# Properties predicted by machine learning (not simulated directly)

| crystal | functional | remark | formation energy [eV/atom] |
|---|---|---|---|
| melt-quenched amorphous Zr0.77Fe0.17Nb0.06 | ML-DFT-r2SCAN | a learned potential made the glass | 0.12 |
| glassy SiAlOxNy (Si:Al = 51:49, O:N = 42:58) | ML-r²SCAN+rVV10 | a learned potential made the glass | -1.93 |
| melt-quenched amorphous Co0.79Y0.12B0.09 | ML-DFT-r2SCAN | a learned potential made the glass | 0.02 |
| amorphous Si92Ca8 oxynitride with 66% N | ML-r²SCAN+rVV10 | a learned potential made the glass | -1.68 |